compound & symmetry & system & functional & remark & formation energy E_f of the defect with charge 0 for a Fermi level at the top of the valence band [eV] \\
\hline
Cu2Al2Te3S & #5 & Al on the Te site, in the growth that favours it most & ML-r2SCAN+rVV10 with HSE06 band edges & further charges may be stable & 3.70 \\
AgCd2InSe4 & #121 & Ca incorporated on the In sublattice, in the growth that favours it most & ML-r2SCAN+rVV10 with HSE06 band edges & further charges may be stable & 1.84 \\
YScO3 & Pnma & Nd on Y's site, in the growth that favours it most & ML-r2SCAN with HSE06 band edges & further charges may be stable & 0.29 \\
WMoSe2S2 & #187 & F incorporated on the Se sublattice, in the growth that favours it most & ML-r2SCAN+rVV10 with HSE06 band edges & further charges may be stable & 1.40 \\
Li2CN2 (lithium cyanamide) & #139 & Ca incorporated on the Li sublattice, in the growth that favours it most & ML-r2SCAN with HSE06 band edges & further charges may be stable & 2.70 \\
Cu2CdSiTe2S2 & #42 & Al incorporated on the Cd sublattice, in the growth that favours it most & ML-r2SCAN with HSE06 band edges & further charges may be stable & 1.56 \\
Ba2GaNbO6 & #225 & Mo incorporated on the Nb sublattice, in the growth that favours it most & ML-r2SCAN with HSE06 band edges & further charges may be stable & 0.19 \\
ZrO2 & Pca21 & Zn on Zr's site, in the growth that favours it most & ML-r2SCAN with HSE06 band edges & further charges may be stable & 3.63 \\
MgZnTeSe & #160 & Li incorporated on the Mg sublattice, in the growth that favours it most & ML-r2SCAN+rVV10 with HSE06 band edges & further charges may be stable & 0.91 \\
Al6WO12 & R-3 & W vacancy, in the growth that favours it most & ML-r2SCAN with HSE06 band edges & further charges may be stable & 8.95 \\
Li2Y2Ge3O10 & #20 & La incorporated on the Y sublattice, in the growth that favours it most & ML-r2SCAN with HSE06 band edges & further charges may be stable & 0.23 \\
Cu2AlBSe4 & I-4 & Si on Al's site, in the growth that favours it most & ML-r2SCAN with HSE06 band edges & further charges may be stable & 1.87 \\
LiAlSeS & #9 & Se monovacancy, in the growth that favours it most & ML-r2SCAN+rVV10 with HSE06 band edges & further charges may be stable & 1.83 \\
palmierite (potassium lead sulfate) & - & F incorporated on the O sublattice, in the growth that favours it most & ML-r2SCAN with HSE06 band edges & further charges may be stable & 1.89 \\
ZrSe2 (zirconium diselenide) & #164 & Sm incorporated on the Zr sublattice, in the growth that favours it most & ML-r2SCAN+rVV10 with HSE06 band edges & further charges may be stable & 1.43 \\
Ba3Al2P4 & #15 & Si incorporated on the Al sublattice, in the growth that favours it most & ML-r2SCAN with HSE06 band edges & further charges may be stable & 1.13 \\
Ba2VN3 & #64 & Ni incorporated on the vanadium sublattice, in the growth that favours it most & ML-r2SCAN with HSE06 band edges & further charges may be stable & 2.06 \\
BaTe2S3 & #92 & Y incorporated on the Ba sublattice, in the growth that favours it most & ML-r2SCAN with HSE06 band edges & further charges may be stable & 1.86 \\
Bi2Te2Se & #166 & Te interstitial, in the growth that favours it most & ML-r2SCAN+rVV10 with HSE06 band edges & further charges may be stable & 2.01 \\
Os2Si3 (osmium sesquisilicide) & #60 & As incorporated on the Si sublattice, in the growth that favours it most & ML-r2SCAN with HSE06 band edges & further charges may be stable & 1.21 \\
Cd2ZnTe3 & #9 & Ag incorporated on the Cd sublattice, in the growth that favours it most & ML-r2SCAN+rVV10 with HSE06 band edges & further charges may be stable & 0.94 \\
NaErO2 & #15 & H in an interstitial position, in the growth that favours it most & ML-r2SCAN with HSE06 band edges & further charges may be stable & 3.12 \\
MgHg2S3 & #44 & Ca incorporated on the Mg sublattice, in the growth that favours it most & ML-r2SCAN+rVV10 with HSE06 band edges & further charges may be stable & 0.59 \\
BiSbO4 (bismuth antimonate) & #14 & O monovacancy, in the growth that favours it most & ML-r2SCAN with HSE06 band edges & further charges may be stable & 1.47 \\